rhombohedral PaCe3K3S8(10-14) (R-3m), from the bulk band edges
functional: ML-HSE06 hybrid DFT
ionization potential: 4.18 eV

MgFeF4 (Cmmm), (010) surface, from the bulk band edges
functional: ML-r2SCAN+U
ionization potential: 5.97 eV

orthorhombic BiAmO3(010) (Pnma), from the bulk band edges
functional: ML-r2SCAN meta-GGA
ionization potential: 3.78 eV

monoclinic Ni3Cd4O10(001) (P2/m), from the bulk band edges
functional: ML-r2SCAN meta-GGA
ionization potential: 5.85 eV

Tb(SeO3)Cl (Pnma), (212) surface, from the bulk band edges
functional: ML-HSE06 hybrid DFT
remark: 4f levels left out
ionization potential: 8.43 eV

orthorhombic CdRbBr3(100) (Pnma), from the bulk band edges
functional: ML-r2SCAN+rVV10
ionization potential: 7.08 eV

orthorhombic Nb2SrO5(021) (Pmmn), from the bulk band edges
functional: ML-r2SCAN+U
ionization potential: 3.86 eV

monoclinic IrY2LiO6(010) (P21/c), from the bulk band edges
functional: ML-r2SCAN meta-GGA
ionization potential: 5.07 eV